Estimates, from a fitted model

Columns: ML-estimated hardness [GPa]; ML-estimated thermal conductivity [W/mK]; ML-estimated volume per atom V₀ [Å³]; ML-estimated highest optical phonon frequency [cm⁻¹]; ML-estimated shear modulus [GPa]
Cd₂Cu₁₀Nb₄S₁₃ = 3.64 1.6 19.79 444 25.0
Hf5Si2C3 = 7.0 29 14.66 636 125
O₂V₃ = 9.6 12 10.17 539 103
tetragonal C₃Pt₅ [I4/mcm, #140] = 7.6 22 12.69 810 66
La4C3 = 3.75 2.1 23.5 509 21.6
Ge₈In₂O₂₁Rb₄ = 5.2 2.1 15.18 943 35.2
DyFe1.54Mn0.46 = 5.2 5.4 17.06 276 43.5
Ta₁.₇₃Mn₁.₂₇ = 11.0 15 15.16 310 99
KLi₂S₄Sb = 1.56 1.5 23.8 442 10.8
S₃SrTc = 3.11 1.7 20.8 403 33.8
YTi6 = 2.23 13 19.25 253 42.0
O₄PbTe = 3.30 2.0 14.20 762 34.7
Cd₂CeSi₂ = 3.69 7.1 21.3 347 39.4
Ga₂Ge₂Y = 3.48 27 20.4 244 34.7
Ta₀.₉Re₀.₁ = 4.19 29 17.74 189 84
Ba5Mg4O12 = 6.0 2.1 14.83 656 46.1
monoclinic BaS₇Tl₄ [Pc, #7] = 0.96 0.45 26.9 384 11.9
Ca₃CoMn₄Si₄ = 6.1 3.4 17.92 387 51
MgRh₂S₄ = 4.34 6.3 18.21 384 35.3
AlCoCu₂ = 4.23 58 12.03 333 75
C₃Rh₂Yb₂ = 7.2 5.7 13.88 1022 48.9
Mg₂O₉Se₃ = 4.60 3.0 13.12 890 33.7
LiHoZrSiGe = 6.7 7.3 18.94 428 64
Ta₀.₈₉Re₀.₁₁ = 4.44 29 17.70 189 85
HoP₁₂ = 5.2 3.6 19.91 537 30.3
trigonal Al₂.₉₂₈₅Ir₁.₇₄₂₁Rh₀.₃₀₇₄Hf₀.₀₂₂ [P3̄m1, #164] = 10.4 26 14.74 406 87
Ce2Ga2Pd3.2Rh0.8B = 5.6 8 17.13 439 37.4
Mn₂.₁₅B₁.₉₂As₀.₀₈Ir₅ = 6.9 10 12.40 511 106
NNi₂ = 5.2 24 9.53 610 66
La₂N₇Sb₃ = 5.6 4.5 15.91 855 45.2
Cu₀.₉Ga₀.₁ = 4.08 160 12.06 241 51
Ce5Si3 = 3.97 1.5 26.7 279 29.2